Approximate values: calculated results with some random noise added.

Going by approximate r2SCAN, the transition level above valence band (0/-2) for Na on Mg's site next to interstitial H in MgO (Fm-3m) should be about 4.72 eV.
The short answer is that the approximate HSE06 transition level above valence band (+1/0) for Zn on Al's site next to Zr on Al's site in alpha-Al2O3 (R-3c) is 0.17 eV.
In the approximate HSE06 description of the (C_Si–Na_i) defect complex in α-quartz SiO2 (remark: the host may rearrange around C_Si–Na_i(-1); C_Si–Na_i can rearrange into a lower defect), the transition level above valence band (0/-1) is about 6.43 eV.
The entry for the (Mg_Al–H_i) defect complex in sapphire (Al2O3) records the approximate r2SCAN transition level above valence band (0/-2) as 4.7 eV.
Result for the (Mg_Hf–Si_Hf) defect complex in ferroelectric orthorhombic HfO2, approximate r2SCAN level, transition level above valence band (-2/-3): 4.18 eV.
Method: approximate PBE0; property: transition level above valence band (+1/0); structure: the (C_N–Ge_Al) defect complex in AlN; value: about 1.7 eV.
Within the approximate r2SCAN approximation, the transition level above valence band (+3/+2) for vanadium (V, which isn't a vacancy) on Si's site next to interstitial C in 4H-SiC (P63mc) takes the value 0.2 eV.
The entry for the (Mg_Ga–V_As) defect complex in GaAs records the approximate r2SCAN transition level above valence band (+2/0) as about 0.2 eV.
Based on approximate PBE0, the transition level above valence band (-1/-2) for the (Hf_Al–Mg_Al) defect complex in α-Al2O3 is estimated at about 8.19 eV.
Using approximate PBE0, we find that the transition level above valence band (+1/0) for the (C_N–Mg_Si) defect complex in β-Si3N4 (P63/m, #176) (remark: C_N–Mg_Si can rearrange into a lower defect) is 0.99 eV.
Evaluating the transition level above valence band (0/-2) for the (S_O–O_i) defect complex in β-Ga2O3 (C2/m, #12) with approximate r2SCAN gives about 3.23 eV.
Note on the (O_N–V_N) defect complex in AlN (remark: O_N–v_N(+4) may not be converged): transition level above valence band (+4/+2) with approximate PBE0 is about 0.73 eV.
With exchange and correlation described by approximate HSE06, the transition level above valence band (-1/-3) for the (Ca_Zr–Y_Zr) defect complex in monoclinic ZrO2 (remark: the host may rearrange around Ca_Zr–Y_Zr(-1)) is about 1.2 eV.
